# Machine-learning estimates (not first-principles results)

crystal  space group  method  remark  result
NbSe2(0001) [P6_3/mmc]/V2AlC(0001) [P6_3/mmc] junction  -  ML-r²SCAN+rVV10  this method failed a lab check  work of separation 2.84 J/m²
largely disordered In3Mg/amorphous Al2O3 stack, with 7 O/nm² at the interface  -  ML-DFT-r2SCAN  a learned potential made the glass  unrelaxed work of separation 3.10 J/m²
KTaO3/BaZr0.5Sn0.5O3 on Sr0.5Pb0.5HfO3(001)  -  an ML model of a dielectric-dependent hybrid + spin-orbit coupling  this method failed a lab check  E_v(KTaO3) - E_v(BaZr0.5Sn0.5O3) 0.48 eV
NbMo4Ru3  No. 166  ML-DFT-r2SCAN  -  predicted VBM–CBM gap 0.00 eV